Surrogate-model predictions

HfZrO4 (space group Pc), nearest-neighbor pair of interstitial Fe and W replacing a Hf atom, an ordered alloy by ML-predicted HSE06 (remark: shallow levels aren't counted) → transition level above valence band (+5/+4) 1.37 eV